Crystal & Symmetry & Method & Remark & Result \\
\hline
Hf2Rh2P3 & C2/m & ML-r2SCAN & - & plasmonic quality factor −ε1/ε2 at 633 nm 0.00 \\
MnTeO2 & No. 166 & ML-r2SCAN & - & TCW -19 K \\
Ba2VO(AsO4)2F & No. 4 & ML-r2SCAN & - & cell volume per atom 15.5 Å3/atom \\
non-crystalline silicon barium potassium oxynitride (Si0.54Ba0.25K0.21O0.379N0.704) & - & ML-r²SCAN+rVV10 & a learned potential made the glass & mean cationic coordination number ⟨CN⟩ 5.15 \\